Calculated results with some random noise added

Crystal; Case; Theory; Transition level above valence band (+1/-1) [eV]
corundum (Al₂O₃); Oᵢ-Hᵢ complex; approximate DFT-HSE06; 3.56